monolayer MoTe2 on Nb2CS2 was studied in ML-r²SCAN+rVV10, where its unrelaxed work of separation equals 0.36 J/m².

Within ML-r2SCAN, the (013) SrCo₂P₂ surface (Fddd, orthorhombic) is found to have a work function of 3.53 eV.